Learned estimates of DFT results for known or invented materials (not simulated directly):

When the interface between MgGa$_2$ and 3C-SiC(110) is calculated with ML-r2SCAN meta-GGA, the interfacial energy per unit area (γ$_{int}$) is 1.92 J m⁻². We ran ML-r2SCAN meta-GGA on NiAl on SiGe(001) and found that its interfacial energy per unit area (γ$_{int}$) is 1.18 J m⁻². When the interface between Hf$_2$Ga$_3$ and F-terminated diamond(001) is calculated with ML-r2SCAN meta-GGA, the interfacial energy per unit area (γ$_{int}$) is -2.20 J m⁻². When the interface between LaPt$_2$ and InAlAs$_2$(110) is calculated with ML-r2SCAN meta-GGA, the interfacial energy per unit area (γ$_{int}$) is 0.23 J m⁻². We ran ML-r2SCAN meta-GGA on the interface between Re and c-BN(001) and found that its interfacial energy per unit area (γ$_{int}$) is 4.58 J m⁻². When the interface between Na and α-Ga$_2$O$_3$(0001) is calculated with ML-r2SCAN meta-GGA, the interfacial energy per unit area (γ$_{int}$) is -2.25 J m⁻². When AuSb2 on AlGaN2(000-1) is calculated with ML-r2SCAN meta-GGA, the interfacial energy per unit area (γ$_{int}$) is 1.94 J m⁻². When PdAs2 on GaP(110) is calculated with ML-r2SCAN meta-GGA, the interfacial energy per unit area (γ$_{int}$) is 0.95 J m⁻². When the interface between HfRu and InAlAs$_2$(110) is calculated with ML-r2SCAN meta-GGA, the interfacial energy per unit area (γ$_{int}$) is 0.99 J m⁻². When the interface between LaRu$_2$ and β-Ga$_2$O$_3$(100) is calculated with ML-r2SCAN meta-GGA, the interfacial energy per unit area (γ$_{int}$) is -3.15 J m⁻². When the interface between BaSi$_6$ and AlN(000-1) is calculated with ML-r2SCAN meta-GGA, the interfacial energy per unit area (γ$_{int}$) is 1.14 J m⁻². When the interface between Gd$_3$Si$_5$ and ZnS(001) is calculated with ML-r2SCAN meta-GGA, the interfacial energy per unit area (γ$_{int}$) is -0.63 J m⁻². We ran ML-r2SCAN meta-GGA on the interface between Er$_2$Pt and ZnO(0001) and found that its interfacial energy per unit area (γ$_{int}$) is -5.79 J m⁻². We ran ML-r2SCAN meta-GGA on VCoSi on InAs(001) and found that its interfacial energy per unit area (γ$_{int}$) is 1.66 J m⁻². When the interface between HfPd$_3$ and InAs(001) is calculated with ML-r2SCAN meta-GGA, the interfacial energy per unit area (γ$_{int}$) is 1.09 J m⁻². When the interface between IrGe and AlGaSb$_2$(001) is calculated with ML-r2SCAN meta-GGA, the interfacial energy per unit area (γ$_{int}$) is 0.46 J m⁻². When CuSe2 on Ge(001) is calculated with ML-r2SCAN meta-GGA, the interfacial energy per unit area (γ$_{int}$) is 0.17 J m⁻². We ran ML-r2SCAN meta-GGA on the interface between FeSn and Ge(110) and found that its interfacial energy per unit area (γ$_{int}$) is 1.31 J m⁻². When the interface between Sr and F-terminated diamond(110) is calculated with ML-r2SCAN meta-GGA, the interfacial energy per unit area (γ$_{int}$) is -5.98 J m⁻². We ran ML-r2SCAN meta-GGA on the interface between Sc$_2$Sb and AlGaAs$_2$(001) and found that its interfacial energy per unit area (γ$_{int}$) is -0.51 J m⁻². We ran ML-r2SCAN meta-GGA on the interface between Pt$_7$Cu and AlGaN$_2$(0001) and found that its interfacial energy per unit area (γ$_{int}$) is 0.39 J m⁻². We ran ML-r2SCAN meta-GGA on the interface between Ni$_2$In$_3$ and Cd$_2$SeTe(001) and found that its interfacial energy per unit area (γ$_{int}$) is 0.66 J m⁻². We ran ML-r2SCAN meta-GGA on VH2 on GaSb(001) and found that its interfacial energy per unit area (γ$_{int}$) is 1.18 J m⁻². When the interface between NiAs and F-terminated diamond(111) is calculated with ML-r2SCAN meta-GGA, the interfacial energy per unit area (γ$_{int}$) is -4.40 J m⁻². When the interface between TaAl$_3$ and c-BN(110) is calculated with ML-r2SCAN meta-GGA, the interfacial energy per unit area (γ$_{int}$) is 3.51 J m⁻². When PdIn on Si(001), with segregated Ir is calculated with ML-r2SCAN meta-GGA, the interfacial energy per unit area (γ$_{int}$) is 0.53 J m⁻². When the interface between Ru$_2$B$_3$ and Ge(110) is calculated with ML-r2SCAN meta-GGA, the interfacial energy per unit area (γ$_{int}$) is 1.15 J m⁻². We ran ML-r2SCAN meta-GGA on Pt2Ge on CdTe(001) and found that its interfacial energy per unit area (γ$_{int}$) is 0.67 J m⁻². When the interface between ScGa$_3$ and InAlAs$_2$(001) is calculated with ML-r2SCAN meta-GGA, the interfacial energy per unit area (γ$_{int}$) is 0.18 J m⁻². We ran ML-r2SCAN meta-GGA on the interface between IrGa and AlGaAs$_2$(110) and found that its interfacial energy per unit area (γ$_{int}$) is 0.71 J m⁻². We ran ML-r2SCAN meta-GGA on the interface between WN and InAlAs$_2$(110) and found that its interfacial energy per unit area (γ$_{int}$) is -1.15 J m⁻². When the interface between ErAs and 3C-SiC(001) is calculated with ML-r2SCAN meta-GGA, the interfacial energy per unit area (γ$_{int}$) is 2.44 J m⁻².